Learned estimates of DFT results for materials that may not exist (not simulated directly)

formula, theory, remark, metal gate effective work function [eV]
crystalline Mo3Pd/a-Al2O3 interface, ML-r2SCAN, a learned potential made the glass; this method failed a lab check, 4.36
"crystalline Ti3WC4/a-ZrO2 interface, with 7 O/nm² at the interface", ML-r2SCAN, a learned potential made the glass; this method failed a lab check, 3.82